Estimated by a model fitted to DFT

We ran estimated HSE06 on a complex of interstitial vanadium and a lanthanum atom occupying a hafnium lattice site in monoclinic HfO2 and found that its E_bind for Fermi level in the middle of the gap (> 0 is attractive) is 0.77 eV. When Mg on Al's site next to Na on Al's site in wurtzite AlN in P63mc is calculated with ML-estimated HSE06, the E_bind for Fermi level in the middle of the gap (> 0 is attractive) is -1.12 eV. When La on Ge's site next to Sb on Ge's site in rutile GeO2 in P42/mnm is calculated with ML-HSE06, the E_bind for La_Ge[1+] + Sb_Ge[1+] ⇌ (La_Ge–Sb_Ge)[2+] (> 0 is attractive) is -0.08 eV. When a phosphorus–boron defect pair (P_As–B_In) in CuAu-type In0.5Ga0.5As (ordered alloy structure) is calculated with surrogate HSE06, the E_bind for B_In[0] + P_As[0] ⇌ (B_In–P_As)[0] (> 0 is attractive) is -0.11 eV. We ran surrogate HSE06 on a hydrogen–antimony defect pair (H_i–Sb_Zn) in ZnO and found that its E_bind for Sb_Zn[1+] + H_i[1+] ⇌ (Sb_Zn–H_i)[2+] (> 0 is attractive) is -0.27 eV. When Be on Si's site next to Cu on Si's site in Si2N2O in Cmc21 is calculated with estimated HSE06, the E_bind for Be_Si[2-] + Cu_Si[2-] ⇌ (Be_Si–Cu_Si)[4-] (> 0 is attractive) is -1.59 eV. When a tellurium–iron defect pair (Te_O–Fe_La) in hexagonal La2O3 in #164 is calculated with ML-HSE06, the E_bind for Fe_La[0] + Te_O[0] ⇌ (Fe_La–Te_O)[0] (> 0 is attractive) is 1.45 eV. When a germanium–fluorine defect pair (Ge_In–F_P) in InP is calculated with surrogate HSE06, the E_bind for F_P[0] + Ge_In[1+] + e⁻ ⇌ (F_P–Ge_In)[0] (> 0 is attractive) is 0.84 eV. When a potassium–antimony defect pair (K_i–Sb_B) in cubic BAs is calculated with ML-estimated HSE06, the E_bind for Sb_B[1+] + K_i[1+] ⇌ (Sb_B–K_i)[2+] (> 0 is attractive) is -0.29 eV. We ran estimated HSE06 on an oxygen–hafnium defect pair (O_In–Hf_In) in InGaZnO4 in #10 (ordered alloy structure) and found that its E_bind for Fermi level at the valence band maximum (> 0 is attractive) is -0.11 eV. We ran ML-HSE06 on Al on In's site next to Be on In's site in bixbyite In2O3 in Ia-3 and found that its E_bind for Al_In[0] + Be_In[1+] ⇌ (Al_In–Be_In)[1+] (> 0 is attractive) is 0.29 eV. We ran ML-estimated HSE06 on a tin–sulfur defect pair (Sn_B–S_N) in h-BN in #194 and found that its E_bind for S_N[1+] + Sn_B[1-] ⇌ (S_N–Sn_B)[0] (> 0 is attractive) is 2.18 eV. When Sn on C's site next to interstitial O in C in Fd-3m is calculated with ML-HSE06, the E_bind for Sn_C[0] + O_i[2-] ⇌ (Sn_C–O_i)[2-] (> 0 is attractive) is 1.41 eV. When a magnesium–gallium defect pair (Mg_Al–Ga_Al) in AlAs is calculated with ML-HSE06, the E_bind for Fermi level at the valence band maximum (> 0 is attractive) is 0 eV. When a cobalt–indium defect pair (Co_i–In_Al) in θ-Al2O3 in #12 is calculated with ML-estimated HSE06, the E_bind for In_Al[0] + Co_i[2+] ⇌ (In_Al–Co_i)[2+] (> 0 is attractive) is 0.01 eV. We ran surrogate HSE06 on a tungsten–germanium defect pair (W_Zr–Ge_Zr) in ZrSiO4 in #141 and found that its E_bind for Ge_Zr[2-] + W_Zr[0] ⇌ (Ge_Zr–W_Zr)[2-] (> 0 is attractive) is 0.21 eV. We ran estimated HSE06 on a gallium–carbon defect pair (Ga_i–C_Ga) in GaN and found that its E_bind for neutral pair from neutral constituents (> 0 is attractive) is 4.29 eV. We ran estimated HSE06 on a phosphorus–iodine defect pair (P_Se–I_Se) in ZnSe and found that its E_bind for I_Se[1+] + P_Se[1-] ⇌ (I_Se–P_Se)[0] (> 0 is attractive) is 0.45 eV. We ran estimated HSE06 on Ta on Ga's site next to interstitial C in beta-Ga2O3 in C2/m and found that its E_bind for neutral pair from neutral constituents (> 0 is attractive) is 0.75 eV. When a ruthenium–bismuth defect pair (Ru_C–Bi_C) in 3C-SiC in #216 is calculated with surrogate HSE06, the E_bind for Bi_C[0] + Ru_C[0] ⇌ (Bi_C–Ru_C)[0] (> 0 is attractive) is 0.55 eV. When a selenium–calcium defect pair (Se_O–Ca_Sn) in rutile SnO2 is calculated with ML-estimated HSE06, the E_bind for Ca_Sn[0] + Se_O[4+] ⇌ (Ca_Sn–Se_O)[4+] (> 0 is attractive) is 4.32 eV. We ran estimated HSE06 on a zinc–tantalum defect pair (Zn_Zr–Ta_Zr) in monoclinic ZrO2 and found that its E_bind for Ta_Zr[0] + Zn_Zr[2-] ⇌ (Ta_Zr–Zn_Zr)[2-] (> 0 is attractive) is 0.16 eV. When a tin–fluorine defect pair (Sn_Ga–F_As) in GaAs is calculated with ML-HSE06, the E_bind for F_As[2-] + Sn_Ga[1+] ⇌ (F_As–Sn_Ga)[1-] (> 0 is attractive) is 1.49 eV. We ran estimated HSE06 on a magnesium–potassium defect pair (Mg_W–K_W) in 2H-WSe2 and found that its E_bind for K_W[0] + Mg_W[0] ⇌ (K_W–Mg_W)[0] (> 0 is attractive) is 2.26 eV. We ran estimated HSE06 on a sodium–sodium defect pair (Na_W–Na_W) in 2H-WS2 in #194 and found that its E_bind for Fermi level in the middle of the gap (> 0 is attractive) is 1.43 eV. When a lithium–nitrogen defect pair (Li_i–N_O) in rhombohedral LaAlO3 is calculated with ML-estimated HSE06, the E_bind for N_O[3+] + Li_i[1+] ⇌ (N_O–Li_i)[4+] (> 0 is attractive) is -0.28 eV. When Cd on Ca's site next to Zr on Ca's site in CaF2 in Fm-3m is calculated with ML-HSE06, the E_bind for Cd_Ca[0] + Zr_Ca[0] ⇌ (Cd_Ca–Zr_Ca)[0] (> 0 is attractive) is 0.8 eV. We ran estimated HSE06 on a copper–arsenic defect pair (Cu_Si–As_Si) in alpha-quartz SiO2 and found that its E_bind for Fermi level at the valence band maximum (> 0 is attractive) is 0.31 eV. We ran surrogate HSE06 on Cd on Zr's site next to a vacancy of Zr in HfZrO4 in Pc (an ordered alloy) and found that its E_bind for Cd_Zr[2-] + V_Zr[0] ⇌ (Cd_Zr–V_Zr)[2-] (> 0 is attractive) is 0.64 eV. When a complex of interstitial vanadium and interstitial copper in Si is calculated with ML-HSE06, the E_bind for neutral pair from neutral constituents (> 0 is attractive) is 0.93 eV. When a chromium–boron defect pair (Cr_i–B_Ge) in Ge is calculated with ML-estimated HSE06, the E_bind for Fermi level at the conduction band minimum (> 0 is attractive) is 0.4 eV. We ran ML-HSE06 on F on O's site next to Ta on Hf's site in HfSiO4 in I41/amd and found that its E_bind for F_O[1-] + Ta_Hf[1-] ⇌ (F_O–Ta_Hf)[2-] (> 0 is attractive) is 0.4 eV.